Learned estimates of DFT results for known or invented materials

| crystal | symmetry | system | method | remark | result |
|---|---|---|---|---|---|
| Fm-3m Pd(100) on P42/mnm MgF2(110) | - | - | ML-r²SCAN+rVV10 | this method failed a lab check | work of separation (WoS) 0.6 J m-2 |
| amorphous As oxynitride with 28% N | - | - | an ML model of a learned potential | - | dens. 4.0 g cm⁻³ |
| Ru3Sr in contact with HfO2 | - | - | ML-DFT (r2SCAN) | a learned potential made the glass; this method failed a lab check | eWF 3.3 eV |
| O8PbS2Sn | No. 14 | - | ML-DFT (r2SCAN) | - | hole mass 3 m_e |
| CdTlZr6 | No. 225 | (110)-oriented surface | an ML model of the study of adsorption in HSE06+D4 (starting from r²SCAN's structures) | - | ΔE_ads of H (HSE06-D4) -1.3 eV |
| C6H6CdN4O4 | No. 2 | - | ML-r²SCAN+U and HSE06 | - | ε_∞ 2.8 |
| MoAl5/H-terminated diamond(110) interface | - | - | ML-DFT (r2SCAN) | - | specific interfacial energy 0.7 J m-2 |
| Cd2K3O6Pt | No. 12 | - | ML-hybrid DFT (HSE06) | - | predicted energy band gap 0.1 eV |
| Ni2PrSi2 | No. 139 | neutral missing nickel atom (VNi), Ni-rich conditions | ML-DFT (r2SCAN) | - | energy of formation 1.6 eV |
| BiCu2In2RhSe8 | No. 74 | - | ML-r²SCAN+rVV10, quasi-harmonic to first order | - | r²SCAN orientation-averaged coefficient of linear thermal expansion at room temperature 10 ×10⁻⁶ K⁻¹ |
| cubic PbSe(100)/cubic NaF(100) | - | - | ML-r²SCAN+rVV10 with HSE06 band edges | - | band offset VBM(PbSe) − VBM(NaF) 4.5 eV |
| KLa2AgS4 | Cmcm | (023) surface | ML-r²SCAN+rVV10 | - | surface energy σ 0.7 J m-2 |
| Al2GaInS6 | No. 15 | - | ML-DFT (r2SCAN) | - | shear modulus of elasticity 24 GPa |
| cubic NiAl(110)/cubic ScNiBi(110) interface | - | - | ML-r²SCAN+rVV10 | this method failed a lab check | work of separation (WoS) 2.4 J m-2 |
| amorphous SiO2/HfO2 interface modified by an oxide layer of 50 at.% Ba and 50 at.% Sm on a cation basis | - | - | ML-DFT (r2SCAN) | a learned potential made the glass; this method failed a lab check; the HfO2 is largely crystalline | ΔVt -1.00 V |
| Na2O | Fm-3m | (331) surface, from the bulk band edges | ML-DFT (r2SCAN) | - | ionisation energy 3.5 eV |
| amorphous tin-selenium-sulfur (4 at.% Sn, 76 at.% Se and 20 at.% S) | - | - | ML-r²SCAN+rVV10 | a learned potential made the glass | formation energy 0.1 eV/atom |
| P2S8Zn3 | No. 164 | - | ML-hybrid DFT (HSE06) | - | predicted energy band gap 2.9 eV |
| Rh2ScY2Zn7Zr | No. 1 | - | ML-DFT (r2SCAN) | - | bulk modulus B 100 GPa |
| C2/m CuAl(001) on Fd-3m C(110), fit 3 | - | - | ML-r²SCAN+rVV10 | this method failed a lab check | work of separation (WoS) 3.7 J m-2 |
| AgInSr | No. 216 | - | ML-DFT (r2SCAN) | - | bulk modulus B 39 GPa |
| β-AlIn0.5Ga0.5O3/β-Al1.5In0.5O3 on β-Ga2O3(001) | - | - | an ML model of a dielectric-dependent hybrid + SOC | this method failed a lab check | band offset CBM(β-Al1.5In0.5O3) − CBM(β-AlIn0.5Ga0.5O3) 0.7 eV |
| KTaO3/NaSbO3 heterojunction on a (001) LSAT substrate | - | - | an ML model of a dielectric-dependent hybrid + SOC | this method failed a lab check | band offset VBM(KTaO3) − VBM(NaSbO3) 0.7 eV |
| Co2Rh | No. 194 | - | ML-DFT (r2SCAN) | - | predicted energy band gap 0.0 eV |